Estimates, from a fitted model

# ML-estimated refractive index; ML-estimated Vickers hardness [HV]
Cu$_3$Bi$_2$(SCl$_4$)$_2$, 2.45 110
RbFeI$_3$, 2.03 72
CsGaBr4, 1.71 59
AsBrO$_2$F$_6$, 1.50 160
Rb$_3$C$_2$F$_5$, 1.38 100
Li$_3$SbSe$_3$ (R3c), 2.63 150
Cr$_2$BrF$_3$, 1.68 310
BaCrN$_2$O$_4$F$_3$, 1.64 190
SrH8N2F4, 1.42 110
SrH2Br2O7, 1.68 190
Ca$_{0.006}$Mg$_{0.014}$Ni$_{0.007}$Zn$_{0.97}$CCo$_{0.003}$O$_3$, 1.79 430
Mn$_{0.978}$Al$_{0.016}$Mg$_{0.006}$Si$_{0.98}$Sn$_{0.02}$S$_3$, 2.43 280
SO$_4$S$_3$, 1.71 170
Al$_{0.8}$Fe$_{1.2}$S$_3$, 3.17 310
CsCd$_{0.6}$Zn$_{0.4}$Br$_3$, 1.78 78
HAg(CaN)$_2$, 2.31 440
KLiTiO$_3$, 1.85 450
Rb2Zn2(SO4)3, 1.57 290
Ag$_2$Mg$_2$(SO$_4$)$_3$, 1.64 380
Al$_3$Te$_3$As, 2.87 310
Ba5Nb3O12F, 1.88 470
LiAsO2 (Imm2), 1.81 240
BaHfIn2Se6, 2.78 260
KFe$_2$AuC$_2$, 2.74 450
Cs2Co2S3O12, 1.60 380
Rb$_2$AgF$_3$, 1.50 90
Ba$_3$Ho$_6$Hg$_2$Te$_2$S$_{12}$, 2.56 300
PdRb2I4, 1.99 63
MgAs, 3.40 300
Cd$_{0.72}$Zn$_{0.28}$O (Fm$\bar{3}$m), 2.34 470
Ag3PrB2S6, 2.55 210
Ge$_{0.92}$Pd$_{0.08}$O$_2$, 1.87 1100